Yb/α-Ga₂O₃(0001) by ML-r2SCAN with HSE06 band edges (remark: this method failed a lab check) => hole barrier 4.63 eV